Machine-learning estimates, not calculations

Compound  Method  Remark  Work of separation W<sub>sep</sub> [J/m²]
Pm-3m ScAl3(100) on Pm-3m HoRh(111)  ML-predicted r²SCAN+rVV10  -  3.5
ditantalum boride (001) on aluminum(110)  ML-predicted r²SCAN+rVV10  -  3.6
Hf<sub>3</sub>AlN(021) on calcium(110)  ML-predicted r²SCAN+rVV10  -  1.9
ditantalum boride (101) on PdCoO<sub>2</sub>(01-12)  ML-predicted r²SCAN+rVV10  -  3.7
dicobalt boride (101) on Mn<sub>2</sub>Au(110)  ML-predicted r²SCAN+rVV10  -  3.2
molybdenum disilicide (110) on ZrGeTe<sub>4</sub>(010)  ML-predicted r²SCAN+rVV10  this method failed a lab check: work of separation  0.8
I4/mmm Mn2Au(001) on P4/nmm NdSF(001)  ML-predicted r²SCAN+rVV10  this method failed a lab check: work of separation  1.6
CuZn(110)/nickel monosilicide (210)  ML-predicted r²SCAN+rVV10  this method has passed no lab check, and failed one on pairs that react  2.8